Crystal  Space group  System  Method  Remark  Result
LaOF(101) [P4/nmm]/Si$_{2}$N$_{2}$O(110) [Cmc2$_{1}$] junction  -  -  ML-r2SCAN+rVV10 with HSE06 band edges  -  valence band offset ΔE$_{v}$ (positive if lower in Si$_{2}$N$_{2}$O) -0.68 eV
InGaN (12.5% In)/CdZnO (25% Cd) heterojunction on GaN(0001)  -  -  ML-HSE06+SOC  this method failed a lab check  conduction band offset ΔE$_{c}$ (positive if lower in In$_{0.125}$Ga$_{0.875}$N) -0.57 eV
Y$_{2}$IrP$_{2}$(010) surface  C2/m  -  ML-r2SCAN meta-GGA  -  vacuum work function 3.63 eV
Ba$_{2}$CaBi$_{2}$  Cmc2$_{1}$  Li$_{Ca}$ center  ML-r2SCAN+rVV10 with HSE06 band edges  further charges may be stable  (0/-) defect level above the top of the valence band 0.08 eV
amorphous 76PbO·24ZrO$_{2}$  -  -  ML-r2SCAN meta-GGA  a learned potential made the glass  ε(0) 20.9
HfO$_{2}$ covered by Ni$_{3}$Ir, with 2 O/nm² at the interface  -  -  ML-r2SCAN meta-GGA  a learned potential made the glass; this method failed a lab check  effective gate work function φ$_{m}$,eff 4.81 eV
Ca$_{2}$CdP$_{2}$  Cmc2$_{1}$  at 300 K  ML-r2SCAN meta-GGA  -  k$_{L}$ (no isotope scattering) 2.46 W/(m K)
ordered LaSb$_{0.5}$As$_{0.5}$(100) surface  P4$_{1}$2$_{1}$2  -  ML-r2SCAN+rVV10  -  IP 4.03 eV
amorphous Te65Ti35 oxide  -  -  ML-r2SCAN+rVV10  a learned potential made the glass  formation energy E$_{f}$ -1.84 eV/atom
amorphous Si$_{0.43}$Ti$_{0.43}$Mg$_{0.14}$O$_{0.674}$N$_{0.791}$  -  -  ML-r2SCAN meta-GGA  a learned potential made the glass  ε(0) 16.5
LaY$_{3}$Rh$_{3}$Au$_{5}$  C2/m  -  ML-r2SCAN meta-GGA  -  plasma energy 3.20 eV
single-layer BiOBr/Ta(111) interface  -  -  ML-r2SCAN+rVV10  -  ideal work of separation (unrelaxed) 0.83 J/m²
HfO$_{2}$ covered by crystalline BeWN$_{2}$  -  -  ML-r2SCAN meta-GGA  a learned potential made the glass  work of separation W$_{sep}$ without relaxation 2.70 J/m²
ZrCaSn  Cc  -  ML-r2SCAN meta-GGA  -  formation energy from the elements -0.54 eV/atom
amorphous Si$_{0.6}$B$_{0.31}$W$_{0.09}$O$_{1.766}$N$_{0.113}$  -  -  ML-r2SCAN+rVV10  a learned potential made the glass  formation energy E$_{f}$ -2.64 eV/atom
Na$_{2}$PrMoTeO$_{3}$(100) surface  P2$_{1}$  -  ML-r2SCAN+rVV10  4f levels left out  IP 2.67 eV